Machine-learning estimates, not calculations

formula	theory	remark	result
Pnma MoGe2 (101) on top of P-3m1 Ge2As2Te5 (0001)	surrogate r²SCAN+rVV10	this method failed a lab check: work of separation	work of interfacial separation 1.1 J/m²
Fdd2 Y3Ge5(011) on Pnma PdGe(011)	surrogate r²SCAN+rVV10	-	work of interfacial separation 1.75 J/m²
Pm-3m CoGa (110) on top of P212121 BaGeO3 (001)	surrogate r²SCAN+rVV10	this method failed a lab check: work of separation	work of interfacial separation 0.57 J/m²
Ce (111) deposited on orthorhombic perovskite-type LaInO3 (001)	surrogate r²SCAN+rVV10	this method failed a lab check: a work of adhesion's change between two substrates	work of separation (WoS) 3.29 J/m²
Pm-3m SmRh (111) on top of F-43m NiMnSb (111)	surrogate r²SCAN+rVV10	-	work of interfacial separation 3.29 J/m²
I4/mmm Pt2Si (112) on top of Pnma CuSbS2 (001)	surrogate r²SCAN+rVV10	this method failed a lab check: work of separation	work of interfacial separation 1.15 J/m²
R-3m Y2C (0001) on top of P63mc BeO (11-20)	surrogate r²SCAN+rVV10	this method failed a lab check: work of separation	work of interfacial separation 1.1 J/m²
Fe (110) deposited on Fe2P-type Pd2Si (10−11)	surrogate r²SCAN+rVV10	this method has passed no lab check, and failed one on pairs that react	work of separation (WoS) 3.3 J/m²
Im-3m W (100) on top of Pnma NiGe (001)	surrogate r²SCAN+rVV10	-	work of interfacial separation 4.24 J/m²
Pnma CoB (210) on top of Im-3m Ta (110)	surrogate r²SCAN+rVV10	-	work of interfacial separation 5.22 J/m²
Cmcm Pd3S (001) on top of Pm-3n V3Si (110)	surrogate r²SCAN+rVV10	-	work of interfacial separation 4.79 J/m²
P6/mmm HfB2 (10-11) on top of Fd-3m TiW (110) [bcc (110)]	surrogate r²SCAN+rVV10	-	work of interfacial separation 4.73 J/m²
Cmcm LaRh(010) on Pna21 BiInO3(010)	surrogate r²SCAN+rVV10	this method failed a lab check: work of separation	work of interfacial separation 1.69 J/m²
P21/c Sr2B2O5(001) on Pnnm PtO2(100)	surrogate r²SCAN+rVV10	-	work of interfacial separation 1.2 J/m²
P63/mmc WB2 (10-12) on top of Pm-3m Ti3InN (100)	surrogate r²SCAN+rVV10	-	work of interfacial separation 4.45 J/m²
P6/mmm FeSn(10-10) on I41/a BaAu2O4(110)	surrogate r²SCAN+rVV10	this method failed a lab check: work of separation	work of interfacial separation 2.59 J/m²
Fm-3m La (110) on top of R-3m CdCN2 (11-20)	surrogate r²SCAN+rVV10	this method failed a lab check: work of separation	work of interfacial separation 1.74 J/m²
I4/mcm TiSb2 (101) on top of P4/mmm TiAl (110)	surrogate r²SCAN+rVV10	-	work of interfacial separation 2.28 J/m²
P41212 TeO2(101) on R-3m RbLaSe2(10-14)	surrogate r²SCAN+rVV10	-	work of interfacial separation 0.69 J/m²
P-3m1 PtTe2 (0001) on top of Fm-3m Li2Te (111)	surrogate r²SCAN+rVV10	this method failed a lab check: work of separation	work of interfacial separation 0.32 J/m²
Fm-3m ScS(100) on P-31c Ti6O(0001)	surrogate r²SCAN+rVV10	-	work of interfacial separation 2.36 J/m²
P63/mmc Nb2GaC (0001) on top of Fd-3m ScNi2 (111)	surrogate r²SCAN+rVV10	-	work of interfacial separation 4.79 J/m²
Fm-3m PbS(110) on Fd-3m ZnAl2S4(110)	surrogate r²SCAN+rVV10	-	work of interfacial separation 0.63 J/m²
P63/mmc Zn (0001) on top of R-3 MgPdF6 (0001)	surrogate r²SCAN+rVV10	this method failed a lab check: work of separation	work of interfacial separation 2.85 J/m²